# Output of a DFT surrogate for known or invented materials (not first-principles results)

When the single-layer MoSe2–Ti0.6Al0.4O1.31N0.33 interface is calculated with ML-r2SCAN with hybrid band edges (remark: a learned potential made the glass; this method failed a lab check), the conduction-edge offset (Ti0.6Al0.4O1.31N0.33 relative to MoSe2) is 0.36 eV.